Estimates, from a fitted model

Example 2.3. Ba2C has an ML-estimated electrical resistivity of 45.0 μΩ cm.